Calculated results with some random noise added

alpha-quartz SiO2, Ga_Si substitutional defect in the first coordination shell of substitutional Ga on the Si site
functional: approximate HSE06
binding energy (positive if they attract) (between neutral defects): 1.62 eV

Hf0.5Zr0.5O2 in hafnia's polar orthorhombic form, with Hf and Zr in alternate (001) planes, Mg at a site normally held by Hf with Ti on the Hf sublattice as its nearest neighbour
functional: approximate HSE06
remark: the host may rearrange around Mg_Hf–Ti_Hf(+2); the host may rearrange around Mg_Hf(+1); a lower state of Mg_Hf(+1) may be missing; the host may rearrange around Ti_Hf(+2)
equilibrium binding energy at the host's own trapped hole's level: 0.45 eV

wurtzite ZnO, complex of aluminum in place of one zinc atom and substitutional gallium on the zinc sublattice
functional: approximate HSE06
defect-pair binding energy for Al_Zn(+1) + Ga_Zn(+1) → Al_Zn–Ga_Zn(+2): -0.69 eV

ZnS, interstitial Ga atom in the +1 charge state, zinc-blende
functional: approximate r2SCAN
hopping barrier for long-range diffusion (in all three dimensions): 0.57 eV

cubic diamond (C), single O atom replacing C immediately neighbouring substitutional Sn on the C site
functional: approximate HSE06
(0/-1) level measured from the valence band maximum: 3.5 eV

β-Si3N4, Au on interstitial sites in charge state +1
functional: approximate r2SCAN
hopping barrier for long-range diffusion (along [0 0 1]): 0.19 eV

AlAs in F-43m, diffusing Sb interstitials, q = -1, zinc-blende
functional: approximate r2SCAN
remark: In r2SCAN a form with the displaced host atom further from the guest, or the host further rearranged, lies up to 0.6 eV below the lowest compact form
migration enthalpy (in all three dimensions): 0.35 eV

silicon, 1NN complex of a single B atom replacing Si with the C-on-Si substitution
functional: approximate HSE06
E_B (neutral): -0.82 eV

fcc Pt, Mg_Pt + V_Pt complex
functional: approximate r2SCAN
diffusion barrier (in all three dimensions): 1.57 eV

SiGe, ordered as zinc blende (the real alloy is random), interstitially diffusing H carrying total charge -1
functional: approximate r2SCAN
long-range migration barrier (in all three dimensions): 1.06 eV

monoclinic HfO2, S on O's site next to interstitial N
functional: approximate HSE06
remark: S_O–N_i(-1) can rearrange into a lower defect; S_O–N_i can rearrange into a lower defect; N_i can rearrange into a lower defect; a level of S_O–N_i may be missing
binding energy of the -1 complex: 0.11 eV

bixbyite In2O3 in Ia-3, Mg in place of one In atom paired with a vacant In site
functional: approximate HSE06
remark: Mg_In–v_In(-4) may not be converged
E(-3/-4) − E_VBM: 3.01 eV

Cu2O in Pn-3m, interstitial germanium diffusion, cuprite, charge 0
functional: approximate r2SCAN
remark: The lowest form's or the saddle's largest moves, in the smaller cell and then in HSE06, add up to over 0.8 Å, so HSE06's value is less sure
energy barrier for diffusion (excluding formation) (in all three dimensions): 0.98 eV

zinc-blende InP, N_P-O_P pair
functional: approximate HSE06
equilibrium binding energy at the valence band's top: -0.02 eV

θ-Al2O3, substitutional F on the O site in the first coordination shell of the Mg-on-Al substitution
functional: approximate HSE06
transition level for 0/-2 relative to the VBM: 6.3 eV

periclase (MgO), Li on Mg's site next to Sc on Mg's site
functional: approximate HSE06
binding energy associated with Li_Mg(-1) + Sc_Mg(+1) → Li_Mg–Sc_Mg(0): 0.92 eV

InGaZnO4 in P2/m, substitutional Li on the Zn sublattice next to the In vacancy, an ordered alloy
functional: approximate HSE06
remark: Li_Zn–v_In(+1) can rearrange into a lower defect; the host may rearrange around Li_Zn–v_In(+1); a lower state of Li_Zn–v_In(+1) may be missing; Li_Zn–v_In can rearrange into a lower defect; the host may rearrange around v_In(0)
binding energy of the +1 complex: 0.87 eV

tetragonal rutile SnO2, Ta on Sn's site next to a vacancy of Sn
functional: approximate HSE06
remark: Ta_Sn–v_Sn can rearrange into a lower defect; v_Sn can rearrange into a lower defect
fixed-charge binding energy (q = -2): 2.49 eV

SrTiO3 in I4/mcm, P migration by the interstitial mechanism, tetragonal, charge +5
functional: approximate r2SCAN
migration barrier (in all three dimensions): 2.32 eV

ZrO2 in P21/c, C substituting O and migrating via a O vacancy carrying total charge 0, monoclinic
functional: approximate HSE06
energy barrier for diffusion (excluding formation) (along [0 1 0]): 2.44 eV

fluorite CaF2, Ca vacancy as a nearest neighbour of the Ca vacancy
functional: approximate HSE06
remark: the host may rearrange around v_Ca–v_Ca(-1); the host may rearrange around v_Ca–v_Ca(-2)
thermodynamic charge transition level (-1/-2) from the valence band: 1.79 eV

4H-SiC, Cl_C-V_C pair
functional: approximate HSE06
remark: Cl_C–v_C(+5) may not be converged; Cl_C–v_C(+4) may not be converged
transition level above valence band (+5/+4): -0.04 eV

orthorhombic Si2N2O, vacancy on the Si site
functional: approximate HSE06
remark: a lower state of v_Si(+1) may be missing; v_Si can rearrange into a lower defect
position of the +1/0 level above the VBM: 1.46 eV

quartz-type GeO2, P on the Ge site paired with P at a Ge site
functional: approximate HSE06
remark: the host may rearrange around P_Ge–P_Ge(0)
E_B (neutral): 1.23 eV